Surrogate-model predictions

film of orthorhombic Cu2SnTe3(010) on orthorhombic PdGe(011) | estimated r2SCAN+rVV10 | W_sep 1.08 J/m^2
film of rhombohedral NiBr2(0001) on 6H SiC(0001)A | estimated r2SCAN+rVV10 | W_sep 0.55 J/m^2
film of cubic NiMnSb(111) on orthorhombic RuGa2(010) | estimated r2SCAN+rVV10 (remark: this method failed a lab check: work of separation) | W_sep 3.1 J/m^2
film of tetragonal Sn(110) on orthorhombic perovskite BaTiO3(100) | estimated r2SCAN+rVV10 (remark: this method failed a lab check: work of separation) | W_sep 0.63 J/m^2
BeO(11−20) with a Pb(111) overlayer | estimated r2SCAN+rVV10 (remark: this method failed a lab check: a work of adhesion's change between two substrates) | W_sep 0.37 J/m^2
Cmmm Nb5B6(010) on Fm-3m CaTe(100) | estimated r2SCAN+rVV10 (remark: this method failed a lab check: work of separation) | W_sep 1.69 J/m^2
P63/mmc WB2(0001) on P6422 TaSi2(0001) | estimated r2SCAN+rVV10 | W_sep 5.42 J/m^2
film of cubic TiW(110) [bcc (110)] on tetragonal MnIr(112) | estimated r2SCAN+rVV10 | W_sep 4.66 J/m^2
Fm-3m NdTe(100) on Cmcm NiB(010) | estimated r2SCAN+rVV10 | W_sep 1.78 J/m^2
film of cubic TiN(100) on C15 PrPt2(100) | estimated r2SCAN+rVV10 | W_sep 1.84 J/m^2
film of orthorhombic WP2(010) on cementite-type Cr3C(011) | estimated r2SCAN+rVV10 | W_sep 3.79 J/m^2
film of A15 Nb3Au(110) on body-centered cubic Mo(100) | estimated r2SCAN+rVV10 | W_sep 4.77 J/m^2
film of inverse perovskite Ti3InN(111) on cubic Laves phase PrMg2(111) | estimated r2SCAN+rVV10 | W_sep 2.61 J/m^2
film of tetragonal AlInAs2(100) [zincblende (110)] on cubic InSb(110) | estimated r2SCAN+rVV10 | W_sep 0.63 J/m^2
KMgF3(110) with a Pt3Sn(111) overlayer | estimated r2SCAN+rVV10 (remark: this method failed a lab check: a work of adhesion's change between two substrates) | W_sep 0.46 J/m^2
film of MAX-phase Ti2GaN(10-10) on cubic Ir(100) | estimated r2SCAN+rVV10 | W_sep 3.66 J/m^2
Im-3m Mo(100) on Fm-3m YH2(111) | estimated r2SCAN+rVV10 | W_sep 2.82 J/m^2
film of hexagonal ScB2(0001) on orthorhombic ZnAs(010) | estimated r2SCAN+rVV10 (remark: this method failed a lab check: work of separation) | W_sep 2.5 J/m^2
film of orthorhombic HfSi2(021) on B2 YbIn(110) | estimated r2SCAN+rVV10 | W_sep 2.24 J/m^2
film of tetragonal Ti5Te4(110) on t-ZrO2(001) | estimated r2SCAN+rVV10 (remark: this method failed a lab check: work of separation) | W_sep 1.02 J/m^2
Ca(001) on Zr-ended CaZrO3(010) (orthorhombic perovskite structure) | estimated r2SCAN+rVV10 (remark: this method failed a lab check: a work of adhesion's change between two substrates) | W_sep 1.22 J/m^2
P-3m1 PtS2(0001) on I4122 CdAs2(100) | estimated r2SCAN+rVV10 | W_sep 0.55 J/m^2
film of body-centered cubic Nb(100) on body-centered cubic V(100) | estimated r2SCAN+rVV10 | W_sep 4.31 J/m^2
film of monoclinic Cu2GeS3(010) on cubic CsAu(110) | estimated r2SCAN+rVV10 | W_sep 0.94 J/m^2
film of orthorhombic SrSn(001) on hexagonal Ru(10-10) | estimated r2SCAN+rVV10 | W_sep 2.42 J/m^2
VC(001) with a TiN(001) overlayer | estimated r2SCAN+rVV10 (remark: this method has passed no lab check, and failed one on pairs that react) | W_sep 1.51 J/m^2
Pbcn FeAl3Si2(001) on Fm-3m CsF(100) | estimated r2SCAN+rVV10 (remark: this method failed a lab check: work of separation) | W_sep 0.96 J/m^2
Fm-3m NaBr(110) on Cmcm BaPdS2(110) | estimated r2SCAN+rVV10 | W_sep 0.29 J/m^2
film of hexagonal LaGa2(0001) on orthorhombic Si2N2O(100) | estimated r2SCAN+rVV10 (remark: this method failed a lab check: work of separation) | W_sep 4.01 J/m^2
film of monoclinic Pd5B2(201) on orthorhombic GeSe(100) | estimated r2SCAN+rVV10 (remark: this method failed a lab check: work of separation) | W_sep 1.51 J/m^2
film of tetragonal FeNi(100) on orthorhombic LaAsTe(001) | estimated r2SCAN+rVV10 (remark: this method failed a lab check: work of separation) | W_sep 1.69 J/m^2
film of monoclinic HfTe3(001) on hexagonal WC(10-10) | estimated r2SCAN+rVV10 | W_sep 0.64 J/m^2